Surrogate-model predictions

## AlAs in F-43m, Sb migration by the interstitial mechanism, zinc-blende, charge 0
surrogate HSE06 results
migration energy: 0.98 eV

## CdTe in F-43m, Ti_i(+2), zinc-blende
surrogate HSE06 results
rate-limiting migration barrier: 1.06 eV

## Cu in Fm-3m, substitutional Ba on the Cu sublattice diffusing with a Cu vacancy, fcc
surrogate r2SCAN results
activation energy for migration: 1.53 eV

## TiO2 in I41/amd, F_O–V_O complex [+3], anatase
ML-HSE06 results
migration barrier: 1.19 eV

## ZnO in P63mc, Ti atom at an interstitial site [+3], wurtzite
estimated r2SCAN results
activation energy for migration: 1.15 eV

## GaN, As_int^+1, wurtzite
surrogate r2SCAN results
migration enthalpy: 1.08 eV

## ZrO2 in P21/c, Pd in interstitial configuration in the +1 charge state, monoclinic
ML-estimated HSE06 results
rate-limiting migration barrier: 2.72 eV

## fcc Ag, substitutional Mg on the Ag sublattice diffusing with a Ag vacancy
surrogate r2SCAN results
energy barrier for diffusion (excluding formation): 0.55 eV

## GaSb, Be_int in the +2 charge state, zinc-blende
ML-r2SCAN results
hopping barrier for long-range diffusion: 0.51 eV

## La2O3 in P-3m1, migration of interstitial palladium, hexagonal, charge 0
ML-estimated HSE06 results
migration barrier: 0.75 eV

## Al2O3, Mo_i in charge state 0, corundum
ML-estimated r2SCAN results
migration barrier: 2.65 eV

## InP in F-43m, nickel migration by the interstitial mechanism, zinc-blende, charge +2
ML-r2SCAN results
activation energy for migration: 0.9 eV

## orthorhombic NiSi, H on interstitial sites
surrogate r2SCAN results
long-range migration barrier: 0.53 eV

## Y2O3 in Ia-3, interstitial Co in charge state 0, bixbyite
ML-predicted r2SCAN results
migration barrier: 0.76 eV

## zinc-blende BAs, interstitial Ta atoms, q = +1
ML-predicted r2SCAN results
long-range migration barrier: 2.63 eV

## rock-salt TiN, substitutional Be on the N sublattice diffusing with a N vacancy
estimated r2SCAN results
migration barrier: 3.78 eV

## zinc-blende ZnSe, Ti in interstitial configuration, q = +1
ML-estimated r2SCAN results
long-range migration barrier: 1.25 eV

## garnet Y3Al5O12, Pd(i) in charge state 0
ML-estimated r2SCAN results
long-range migration barrier: 0.56 eV

## rutile SnO2, Fe in interstitial configuration carrying total charge +2
estimated HSE06 results
kinetic barrier to long-range diffusion: 0.55 eV

## rutile GeO2, N in interstitial configuration in charge state 0
estimated r2SCAN results
migration barrier: 1.3 eV

## SiC, N on the Si site paired with a Si vacancy carrying total charge -3, 4H
ML-predicted HSE06 results
long-range migration barrier: 5.61 eV

## HfO2 in Pca21, C migration by the vacancy mechanism, polar orthorhombic, on O's site, paired with a vacancy of O, charge +2
surrogate r2SCAN results
migration barrier: 1.47 eV

## YF3 in Pnma, Cu migration by the interstitial mechanism, orthorhombic, charge +1
surrogate r2SCAN results
rate-limiting migration barrier: 1.08 eV

## Ru, Sc on the Ru site paired with a Ru vacancy, hcp
ML-predicted r2SCAN results
migration enthalpy: 2.37 eV

## Au in Fm-3m, Pt on the Au site paired with a Au vacancy, fcc
surrogate r2SCAN results
long-range migration barrier: 1.15 eV

## β-Ga2O3, +2 state of the Pd interstitial
ML-predicted r2SCAN results
migration energy: 0.84 eV

## Ge, -1 state of Cl on interstitial sites, diamond-cubic
estimated r2SCAN results
activation energy for migration: 1.17 eV

## bixbyite Sc2O3, Ca_Sc–V_Sc complex in charge state -4
estimated r2SCAN results
migration enthalpy: 2.54 eV

## In2O3, C on O moving with a neighbouring V_O in charge state 0, bixbyite
ML-predicted HSE06 results
long-range migration barrier: 1.92 eV

## zinc-blende ZnS, Pt in interstitial configuration in the 0 charge state
ML-predicted r2SCAN results
kinetic barrier to long-range diffusion: 0.85 eV

## CaF2 in Fm-3m, +5 state of Sb_int, fluorite-type
ML-estimated HSE06 results
diffusion barrier: 2.87 eV

## MgO, Ge_Mg–V_Mg complex in the 0 charge state, rock-salt
ML-estimated HSE06 results
activation energy for migration: 2.58 eV